formula  symmetry  theory  remark  result
LaPt5 on InAs(001)  -  ML-r2SCAN with HSE06 band edges  this method failed a lab check  n-type barrier height -0.40 eV
Li$_2$CaPbO$_4$  I$\bar{4}$2m, tetragonal  ML-r²SCAN  -  elastic shear modulus 28.2 GPa